YMo2Ga in P42/mmc | ML-r²SCAN | predicted bandgap energy 0.00 eV
Na2Mg8As3P3 in P-1 | ML-r²SCAN | predicted bandgap energy 1.78 eV
Hf2Rh5Sb in Pbam | ML-r²SCAN | predicted bandgap energy 0.00 eV
K4VCrF12 in P-6m2 | ML-r²SCAN+U | predicted bandgap energy 1.58 eV
BiNbO4 in Cmcm | ML-r²SCAN+rVV10 | predicted bandgap energy 2.57 eV
MgRh3Sn2 in Cmmm | ML-r²SCAN | predicted bandgap energy 0.00 eV
Fe2W2MoO12 in Pbcn | ML-r²SCAN | predicted bandgap energy 2.23 eV
NaNi3(CO3)4 in R32 | ML-r²SCAN+U | predicted bandgap energy 0.00 eV
Ba2LaNb4BO12 in P4/mmm | ML-r²SCAN | predicted bandgap energy 0.00 eV
Mg3(SO4)2(SeO4) in Pnma | ML-r²SCAN | predicted bandgap energy 5.16 eV
KP4O6Br in P6/mmm | ML-r²SCAN+rVV10 | predicted bandgap energy 4.19 eV
Nb2Pd6Pt in C2/m | ML-r²SCAN | predicted bandgap energy 0.00 eV
Sn4IrHf2 in R-3m | ML-r²SCAN | predicted bandgap energy 0.00 eV
Na3CuO2 in P-1 | ML-r²SCAN | predicted bandgap energy 1.64 eV
InO2 in P4/mnc | ML-r²SCAN+U | predicted bandgap energy 1.03 eV
KCaUBr6 in P-31c | ML-r²SCAN+U | predicted bandgap energy 2.63 eV